Rough figures, taken from calculations and perturbed at random

Compound	Symmetry	Case	Functional	Result
beta-silicon nitride	-	O-Si pair (O_{N}–Si_{N})	approximate HSE06	binding energy (positive if they attract) (O_N(+1) + Si_N(-1) → O_N–Si_N(0)) 0.47 eV
h-boron nitride	P6_3/mmc	Mg-N pair (Mg_{B}–N_{B})	approximate HSE06	binding energy (positive if they attract) (Mg_B(+1) + N_B(+1) → Mg_B–N_B(+2)) 1.4 eV